Machine-learning estimates, not calculations

When Rh(001) on wolframite-type InTaO4(−111) is calculated with estimated r2SCAN+rVV10 (remark: this method failed a lab check: a work of adhesion's change between two substrates), the work of separation is 1.64 J/m².
We ran estimated r2SCAN+rVV10 on Li(110) on Ta-ended aluminium diboride-type TaB2(0001) (remark: this method has passed no lab check, and failed one on pairs that react) and found that its work of separation is 2.42 J/m².